NiAg4Au11 [I4/mmm, No. 139] by ML-r²SCAN → plasma frequency 6.26 eV
YVGe2C [P4/mmm, No. 123] by ML-r²SCAN → plasma frequency 2.61 eV